Estimates from a network trained on simulations (not first-principles results):

ML-r²SCAN+rVV10 with HSE06 band edges predicts that the point defect P_{i} in ordered LaAs0.5P0.5 (space group R3m, no. 160) (remark: further charges may be stable) has a donor level (+1/0) above Ev of 0.34 eV.